Estimates for ideal, clean interfaces

ML-estimated r²SCAN+rVV10 gives the Fm-3m Co2MnSn (111)/P2_13 CoSi (111) interface a work per unit area to separate the interface into two free surfaces of 4.46 J/m2.